amorphous P0.57Al0.23Si0.2O1.248N0.615; ML-r2SCAN meta-GGA (remark: a learned potential made the glass); static dielectric constant 5.9
amorphous 63TiO2·37SrO; ML-r2SCAN meta-GGA (remark: a learned potential made the glass); static dielectric constant 19